A fitted model's guesses (not calculations).

With ML-r²SCAN, quasi-harmonic to first order, we obtain for ordered Hf0.75Ti0.25Cr2 (space group P3m1, No. 156) a mean linear thermal expansion coefficient at room temperature from r2SCAN of 7.0 ppm/K.
Calculations on Rb6MgF8 (space group Fm-3m, No. 225) with ML-r²SCAN, quasi-harmonic to first order yield a mean linear thermal expansion coefficient at room temperature from r2SCAN of 28.5 ppm/K.
With ML-r²SCAN, quasi-harmonic to first order, we obtain for CaAl2Nb4O10 (space group Pnnm, No. 58) a mean linear thermal expansion coefficient at room temperature from r2SCAN of 5.0 ppm/K.
Calculations on SnRuS (space group P21/c, No. 14) with ML-r2SCAN yield a direction-averaged coefficient of linear thermal expansion (CLTE) at room temperature of 8.5 ppm/K.
With ML-r²SCAN+rVV10, quasi-harmonic to first order, we obtain for Sn3O5Te (space group Pmn21) a mean linear thermal expansion coefficient at room temperature from r2SCAN of 6.9 ppm/K.
Calculations on Co20Cu3Ir5Pd2 (space group P4/mmm, No. 123) with ML-r²SCAN, quasi-harmonic to first order yield a mean linear thermal expansion coefficient at room temperature from r2SCAN of 10.6 ppm/K.
With ML-r²SCAN, quasi-harmonic to first order, we obtain for ZrNbPt4 (space group C2/m, No. 12) a mean linear thermal expansion coefficient at room temperature from r2SCAN of 8.4 ppm/K.
Calculations on OsBi (space group P213, No. 198) with ML-r²SCAN, quasi-harmonic to first order yield a mean linear thermal expansion coefficient at room temperature from r2SCAN of 10.2 ppm/K.